| Compound | Space group | System | Functional | Result |
|---|---|---|---|---|
| monoclinic CoO2H2 | C2/m | for T = 300 K | ML-r²SCAN | isotope-pure lattice thermal conductivity (LTC) 11.9 W/(m·K) |
| monoclinic Tl2GeS3 | P21/c | temperature: 300 | ML-r2SCAN+rVV10 | average lattice thermal conductivity κL at room temperature without isotope scattering (Boltzmann transport equation, r2SCAN) 0.40 W/(m·K) |
| triclinic ordered Cd0.5Hg0.5Sn0.5Ge0.5AsP | P-1 | for T = 300 K | ML-r²SCAN | isotope-pure lattice thermal conductivity (LTC) 2.31 W/(m·K) |
| K5Tl10As16P8 | C2/m | - | ML-r²SCAN | average lattice thermal conductivity κL at room temperature without isotope scattering (Boltzmann transport equation, r2SCAN) 0.38 W/(m·K) |
| orthorhombic Mg4GeRuO8 | Cmc21 | temperature: 300 | ML-r2SCAN+rVV10 | average lattice thermal conductivity κL at room temperature without isotope scattering (Boltzmann transport equation, r2SCAN) 8.0 W/(m·K) |
| triclinic MnCa20Sb7As4P3 | P-1 | for T = 300 K | ML-r2SCAN+rVV10 | isotope-pure lattice thermal conductivity (LTC) 1.16 W/(m·K) |
| MgAl2GeAs4 | I-42m | at 300 K | ML-r²SCAN | isotope-pure lattice thermal conductivity (LTC) 28.8 W/(m·K) |
| NdRhTe | F-43m | temperature: 300 | ML-r2SCAN+rVV10 | average lattice thermal conductivity κL at room temperature without isotope scattering (Boltzmann transport equation, r2SCAN) 4.1 W/(m·K) |